Approximate values: calculated results with some random noise added.

Result for BiOCl on MoSe2, approximate r²SCAN+rVV10 with HSE06 band edges level, CBO (BiOCl − MoSe₂): about -1.1 eV.
In the case of gallium-vacancy-assisted migration of gallium-site zinc in monoclinic Ga₂O₃ (C2/m, monoclinic, β-phase, charge state -4) (remark: The guest and the vacancy have formal charges of one sign, so they may repel, and be kept together only by the definition), the upper bound on the 3D migration barrier from approximate DFT (r2SCAN) is about 2.06 eV.
The entry for tantalum-vacancy-assisted migration of tantalum-site titanium in cubic Ta (Im3̄m, cubic, bcc) records the approximate DFT (r2SCAN) migration barrier in all three dimensions as 1.0 eV.
This section concerns a magnesium substitutional on aluminum next to an oxygen-site vacancy (MgAl–VO) in alpha-Al₂O₃, whose ΔE relative to the closest pair (lowest found, q = +1, d = 3.56 Å) in approximate DFT (r2SCAN) is about 0.5 eV.
In this work, the association energy (neutral defects, isolated defects minus complex) for Al on Mg's site next to a vacancy of Mg in MgO (Fm-3m) at the approximate hybrid DFT (HSE06) level is about 6.7 eV.
When the interface of β-Al₀.₇₅In₀.₅Ga₀.₇₅O₃ with β-Ga₂O₃ on a (010) β-Al₀.₇₅In₀.₅Ga₀.₇₅O₃ substrate (remark: this method failed a lab check: barrier for holes) is treated with approximate dielectric-dependent hybrid with spin–orbit coupling, the VBO (β-Al₀.₇₅In₀.₅Ga₀.₇₅O₃ − β-Ga₂O₃) is 0.07 eV.
For reference, the approximate DFT (r2SCAN) migration barrier in all three dimensions for Cr migration by the interstitial mechanism in BAs (F-43m, zinc-blende, charge 0) (remark: At the highest saddle the closed shell isn't the lowest electronic state; If the spin changes on the way, to 4 unpaired electrons, the barrier in r2SCAN could be as low as 1.86 eV; If the spin changes on the way, to 4 unpaired electrons, the barrier in HSE06 could be as low as 1.51 eV; If the spin changes on the way, to 2 unpaired electrons, the barrier in r2SCAN in the smaller cell could be as low as 2.58 eV) is about 3.84 eV.
Approximate DFT (r2SCAN) | a nitrogen substitutional on oxygen next to a titanium substitutional on hafnium (NO–TiHf) in o-HfO₂ (Pca2₁, orthorhombic) | ΔE relative to the closest pair (lowest found, q = -1, d = 4.47 Å) | 0.3 eV
Within approximate PBE0, the trap level Et − Ev (+1/0) for a carbon substitutional on oxygen next to a carbon substitutional on oxygen (CO–CO) in baddeleyite-type HfO₂ (remark: a level of C_O–C_O may be missing) comes to about 4.1 eV.
In approximate hybrid DFT (HSE06), the migration energy (Em) parallel to [1 0 1̄] associated with zinc interstitial migration in cubic C (Fd3̄m, cubic, diamond-cubic, charge state 0) (remark: At the lowest form the closed shell isn't the lowest electronic state; In r2SCAN, at the lowest form, the triplet lies only -0.04 eV from the closed shell before it relaxes, and no path was calculated in it) is 1.93 eV.
We report the approximate DFT (r2SCAN) upper bound on the 3D migration barrier for C migration by the vacancy mechanism in Al2O3 (C2/m, θ-phase, on O's site, paired with a vacancy of O, charge 0) (remark: r2SCAN's barrier changed by +0.39 eV from the smaller supercell to the larger, so it may not be converged in the cell's size) as about 5.10 eV.
The value we adopt for the approximate r²SCAN (Ansatz, unrelaxed, k points: 2) change in n-type Schottky barrier height of a-Ti₀.₅₀Si₀.₅₀/Si contact sample #8 with Si-site P in the film (site #13, neighbors 6 × Ti, 1 × Si) is about 0.07 eV.
Within the approximate HSE06 with spin–orbit coupling approximation, the CBO (ZnO − Mg₀.₃₇₅Zn₀.₆₂₅O) for the interface of MgₓZn₁₋ₓO (x = 0.375) with ZnO on a (0001) Mg₀.₃₇₅Zn₀.₆₂₅O substrate takes the value -0.42 eV.
For the rhodium Σ11(113) boundary hosting phosphorus in interstitial void no. 2, the segregation energy normalised per defect expected from approximate DFT (r2SCAN) is about -0.6 eV.
We consider Cr₃Ge deposited on AlSb(001) (remark: this method failed its lab check), for which the approximate r²SCAN with HSE06 band edges p-type Schottky barrier is 0.54 eV.
We report the approximate DFT (r2SCAN) E_f^vac for silver-vacancy-assisted migration of silver-site rhenium in cubic Ag (Fm3̄m, cubic, fcc) (remark: The lowest form has the vacancy as far from the guest as the definition allows, so they may repel, and be kept together only by the definition) as 0.90 eV.
Note on the HfO₂(101) (P4₂/nmc)/CaCrO₄(100) (I4₁/amd) interface: CBO (HfO₂ − CaCrO₄) with approximate r²SCAN+rVV10 with HSE06 band edges is about 3.2 eV.
The approximate DFT (r2SCAN) functional places the energy of an interstitial in bulk Al₀.₂₅Ga₀.₇₅As relative to the main interface site for the copper interstitial at the interface between Al₀.₂₅Ga₀.₇₅As and the GaAs(001) substrate (impurity sheet density 1.56×10¹⁴ cm⁻²) at 0.0 eV.
